{"formula": "P-3m1 CaMg2As2(0001) on Fd-3m Lu2Ti2O7(100), fit 3", "xc": "ML-r2SCAN+rVV10 with HSE06 band edges", "valence band offset (film relative to the substrate) [eV]": 3.26}
{"formula": "tetragonal AgYTe2(001) on a rhombohedral TeO3(01-12) substrate", "xc": "ML-r2SCAN+rVV10 with HSE06 band edges", "valence band offset (film relative to the substrate) [eV]": 2.91}